# Values estimated by a neural network for real and hypothetical materials

CaCoSi2 [Cmcm] by ML-r²SCAN → transverse sound velocity 3.9 km s⁻¹